Surrogate-model predictions

Compound	Space group	Case	Theory	Migration barrier [eV]
corundum Al2O3	-	P_i migration, 1+ charge state	ML-predicted r2SCAN	2.05
monoclinic HfO2	-	N_i migration, 3+ charge state	ML-estimated r2SCAN	1.55
zinc-blende CdTe	-	Ar_i migration, neutral charge state	ML-predicted r2SCAN	0.74
4H-SiC	-	S_i migration, 2- charge state	estimated HSE06	1.65
rock-salt TiC	-	diffusion of Ti-site Zn via Ti vacancies	ML-predicted r2SCAN	4.91
wurtzite BeO	-	diffusion of O-site F via O vacancies, 3+ charge state	ML-estimated HSE06	1.91
rutile GeO2	-	Mn_i migration, neutral charge state	ML-predicted r2SCAN	0.35
CaF2	Fm-3m	Sr migration by the interstitial mechanism, fluorite-type, charge +2	ML-r2SCAN	2.6
AlAs	F-43m	Br migration by the interstitial mechanism, zinc-blende, charge +1	ML-estimated HSE06	1.37
SnO2	P42/mnm	Ge migration by the vacancy mechanism, rutile, on Sn's site, paired with a vacancy of Sn, charge -4	ML-estimated HSE06	2.28
ZnSe	F-43m	Pt migration by the interstitial mechanism, zinc-blende, charge +1	ML-predicted r2SCAN	0.37
wurtzite GaN	-	F_i migration, 1+ charge state	ML-estimated HSE06	2.34
tetragonal SnO	-	Fe_i migration, neutral charge state	estimated r2SCAN	0.65
zinc-blende ZnTe	-	Ga_i migration, neutral charge state	ML-predicted r2SCAN	1
garnet Y3Al5O12	-	Fe_i migration, 2+ charge state	ML-estimated r2SCAN	0.77
Cu2O	Pn-3m	Sc migration by the interstitial mechanism, cuprite, charge +1	ML-predicted r2SCAN	0.7